Machine-learning estimates, not calculations

| crystal | symmetry | case | method | remark | result |
|---|---|---|---|---|---|
| silicon | - | complex of Au at a Si site and Mg replacing a Si atom | ML-estimated HSE06 | shallow levels aren't counted | E(+1/0) − E_VBM 0.17 eV |
| anatase TiO2 | - | Ag atom occupying a Ti site paired with a Ga atom occupying a Ti site | estimated HSE06 | shallow levels aren't counted | (-1/-2) level measured from the valence band maximum 1.28 eV |
| monoclinic ZrO2 | - | Te occupying one O site immediately neighbouring Al occupying one Zr site | ML-predicted HSE06 | - | binding energy (positive if they attract) (between neutral defects) 2.75 eV |
| InGaZnO4 | P2/m | Al on In's site next to interstitial K, an ordered alloy | ML-estimated HSE06 | - | binding energy when E_F lies at the valence band's top 0.12 eV |
| antiferrodistortive SrTiO3 | - | Y-on-Ti substitution directly beside Cl at a site normally held by O | ML-predicted HSE06 | - | binding energy (positive if they attract) (Fermi level at mid-gap) -0.09 eV |
| hexagonal GaN | - | first-neighbour pair formed by the Na-on-Ga substitution and a single Hf atom replacing Ga | surrogate HSE06 | shallow levels aren't counted | +1/0 level relative to the VBM 0.21 eV |
| cubic Y2O3 | - | complex of one F atom in place of a host O atom and an extra N atom between lattice sites at nearest-neighbour separation | estimated HSE06 | - | binding energy (positive if they attract) (F_O(+1) + N_i(+1) → F_O–N_i(+2)) -0.13 eV |
| zinc-blende GaAs | - | Se on As's site next to interstitial N | surrogate HSE06 | - | binding energy (positive if they attract) (Fermi level at the conduction band's bottom) 0.69 eV |
| α-Al2O3 | - | calcium at an aluminum site next to substitutional scandium on the aluminum sublattice | ML-predicted HSE06 | shallow levels aren't counted | transition level below conduction band (+1/0) 7.44 eV |
| monoclinic HfO2 | P21/c | first-neighbour pair formed by Be at a site normally held by Hf and one Sc atom in place of a host Hf atom | ML-estimated HSE06 | shallow levels aren't counted | transition level above valence band (0/-1) 1.04 eV |
| Hf0.5Zr0.5O2 in hafnia's polar orthorhombic form, with Hf and Zr in alternate (001) planes | - | nearest-neighbor pair of a Be atom at an interstitial site and a F atom occupying an O site | ML-estimated HSE06 | - | binding energy (positive if they attract) (F_O(+1) + Be_i(0) → F_O–Be_i(+1)) 0.12 eV |
| α-quartz SiO2 | - | one Ga atom in place of a host Si atom next to one Be atom in place of a host Si atom | surrogate HSE06 | - | binding energy associated with Be_Si(-1) + Ga_Si(-1) → Be_Si–Ga_Si(-2) -0.25 eV |